Estimates from a network trained on simulations for known or invented materials (not calculations):

[ML-r²SCAN] sodium orthogermanate in #2: static relative permittivity = 6.17
[ML-HSE] perovskite cerium(III) vanadium(III) oxide in #62, (013) surface plane, from the bulk band edges: ionisation energy = 4.34 eV
[ML-r²SCAN+rVV10] BL HgBr2 (remark: this method failed a lab check): work of separation = 0.234 J/m2
[ML-r²SCAN] NaKSe in P63/mmc: predicted E_gap = 2.52 eV
[ML-HSE] rubidium perchlorate in #62: optical dielectric constant = 2.13
[ML-HSE] SrSnSe2 in #8: optical dielectric constant = 11.7
[ML-r²SCAN+rVV10] K3Y2HfS6 in #12, (10-1) surface plane: vacuum work function = 2.16 eV
[ML-r²SCAN] Ba2Au3Ga4Sb in P-4m2: bulk modulus = 65 GPa
[ML-r²SCAN] Ba3Na3LiMgSi4 in P-3m1: shear elastic modulus = 18.7 GPa
[ML-r²SCAN with HSE06's shift] amorphous Mg60Bi25Hf15 oxide (remark: a learned potential made the glass; this method failed a lab check): predicted Tauc gap = 3.68 eV
[ML-r²SCAN+rVV10 with HSE06 band edges] Pca21 HfO2(100) on Fd-3m ZnGa2O4(110): E_v(film) - E_v(substrate) = -0.21 eV
[ML-r²SCAN] CsRb3CaP in P4/nmm, neutral Rb vacancy, Rb-rich: ΔE_f = 0.83 eV
[ML-HSE06 + spin-orbit coupling] Zn0.3125Hg0.6875Se/In0.4375Al0.5625P0.625Sb0.375 interface, strained to GaSb (001) (remark: this method failed a lab check): E_c(second layer) - E_c(first layer) = 1.29 eV
[ML-r²SCAN with hybrid band edges] a-Si0.7Sn0.3O2/1L MoS2 stack (remark: a learned potential made the glass; this method failed a lab check): electron barrier height = 0.85 eV
[ML-r²SCAN+rVV10] C10H8FNO4 in Fddd: valence-band hole effective mass = 7.9 m0
[ML-HSE06 + spin-orbit coupling] MgSe0.4375S0.5625/In0.25Al0.25Ga0.5As interface, strained to In0.25Al0.75As (001) (remark: this method failed a lab check): E_c(second layer) - E_c(first layer) = -0.53 eV
[ML-r²SCAN] SeB3 in #74: optical dielectric constant calculated with r2SCAN = 7.14
[ML-HSE] titanium diselenide in #205, (110) surface plane, from the bulk band edges: ionisation energy = 5.79 eV
[ML-r²SCAN] Y2CuSnIr3 in #225 (remark: without LO-TO splitting): highest phonon wavenumber at q = 0 (without LO–TO splitting) = 214 cm^-1
[ML-r²SCAN] Pd(V) alloy at 500 K: intergranular segregation free energy = -0.10 eV
[ML-r²SCAN] film of Be3Mo on a-Al2O3 (remark: a learned potential made the glass): work of separation W_sep without relaxation = 2.69 J/m2
[ML-r²SCAN+rVV10] C11H15Br3O6 in #2: electron effective mass m* = 8.0 m0
[ML-r²SCAN+rVV10] amorphous Ta75Ni25 oxide (remark: a learned potential made the glass): Young's modulus of elasticity = 96 GPa
[ML-r²SCAN+rVV10] V5BiBr5 in #12, neutral Br vacancy, Br-rich: ΔE_f = 3.35 eV